Machine-learning estimates for possibly hypothetical materials.

At the ML-r²SCAN level, ZrV2 (space group P-3m1) shows a bulk resistivity at room temperature of 143 μΩ·cm.